Calculated results with some random noise added

approximate HSE06 gives Sc on Hf's site next to interstitial Li in monoclinic HfO2 [P21/c] (remark: some electrons of Sc_Hf–Li_i(-1) may be the host's own) a binding energy Eb ((Sc(Hf)–Li(i))^- from Sc(Hf)^- + Li(i)^0, > 0 is attractive) of 0.52 eV.